Surrogate-model predictions

monoclinic ZnGaInO4 (No. 10), Lu(Zn)–Ba(Zn), an ordered alloy; ML-predicted DFT-HSE06; E_b ((Ba(Zn)-Lu(Zn))^{+2} from Ba(Zn)^{+1} + Lu(Zn)^{+1}, energy cost of separating the pair): -0.09 eV
4H-SiC (P63mc), O on Si's site next to interstitial Li; ML-estimated DFT-HSE06; E_b ((O(Si)-Li(i))^{-1} from O(Si)^{-2} + Li(i)^{+1}, energy cost of separating the pair): 3.12 eV
α-quartz SiO2, v(Si)–Al(Si); ML-estimated DFT-HSE06 (remark: shallow levels aren't counted); trap level E_t − E_v (−1/−2): 4.63 eV
rutile titanium dioxide, complex formed by substitutional K on the Ti site and Li at an interstitial site; estimated DFT-HSE06 (remark: shallow levels aren't counted); trap level E_t − E_v (+2/+1): 0.56 eV
GaN, K(i)–Sn(Ga); ML-estimated DFT-HSE06; E_b (E_F = E_v + E_g/2, energy cost of separating the pair): -0.45 eV
hexagonal La2O3 (P-3m1), Ge on La's site next to Mo on La's site; surrogate DFT-HSE06 (remark: shallow levels aren't counted); trap level E_t − E_v (+3/+2): 2.44 eV
cubic Y2O3, N(i)–Ge(Y); surrogate DFT-HSE06 (remark: shallow levels aren't counted); trap level E_t − E_v (+2/+1): 2.25 eV
cubic BN, Ni(i)–F(i); ML-predicted DFT-HSE06; E_b ((F(i)-Ni(i))^{+1} from F(i)^{0} + Ni(i)^{+1}, energy cost of separating the pair): 1.88 eV
AlN, Zr(Al)–O(N); ML-DFT-HSE06; E_b (E_F = E_v + E_g/2, energy cost of separating the pair): -0.6 eV
monoclinic HfO2 (No. 14), O(i)–As(Hf); ML-estimated DFT-HSE06; E_b (E_F = E_v + E_g/2, energy cost of separating the pair): 1.02 eV
Al2O3 (C2/m), Nb migration by the interstitial mechanism, θ-phase, charge +1; ML-predicted DFT-HSE06; migration barrier: 0.82 eV
monoclinic ZrO2, O(i)–La(Zr); surrogate DFT-HSE06 (remark: shallow levels aren't counted); trap depth E_c − E_t (+2/+1): 4.65 eV
bixbyite In2O3, S(O)–P(In); ML-DFT-HSE06 (remark: shallow levels aren't counted); trap depth E_c − E_t (+4/+2): 1.42 eV
2H-MoS2 (P63/mmc), B on Mo's site next to P on S's site; surrogate DFT-HSE06 (remark: shallow levels aren't counted); trap level E_t − E_v (−1/−2): 0.94 eV
MgO, v(O)–La(Mg); estimated DFT-HSE06 (remark: shallow levels aren't counted); trap level E_t − E_v (+3/+2): 1.95 eV
rutile SnO2 (No. 136), Be(i)–Ca(Sn); ML-estimated DFT-HSE06; E_b (neutral defects, energy cost of separating the pair): 6.15 eV
2H-WS2 (No. 194), O(i)–La(W); ML-estimated DFT-HSE06 (remark: shallow levels aren't counted); trap depth E_c − E_t (+1/0): 1.31 eV
zinc-blende GaAs (F-43m), interstitial Be next to interstitial Li; estimated DFT-HSE06; E_b ((Be(i)-Li(i))^{+1} from Be(i)^{0} + Li(i)^{+1}, energy cost of separating the pair): 0.35 eV
hafnon (HfSiO4), v(Si)–Lu(Si); ML-DFT-HSE06 (remark: shallow levels aren't counted); trap level E_t − E_v (−2/−4): 3.47 eV
bulk 2H-WSe2 (No. 194), migration of the B interstitial, q=-1; surrogate DFT-HSE06; migration barrier: 1.23 eV
ZnSe, diffusion of Se-site P via Se vacancies, q=+1; ML-estimated DFT-r2SCAN; migration barrier: 1.73 eV
cubic BAs (No. 216), H(i)–Al(B); ML-estimated DFT-HSE06 (remark: shallow levels aren't counted); trap depth E_c − E_t (0/−1): 0.95 eV
CdTe, P(Te)–Br(Te); ML-DFT-HSE06; E_b (neutral defects, energy cost of separating the pair): 1.89 eV
diamond cubic Si (Fd-3m), Te on Si's site next to interstitial Cr; ML-estimated DFT-HSE06; E_b (p-type limit, E_F = E_v, energy cost of separating the pair): -0.56 eV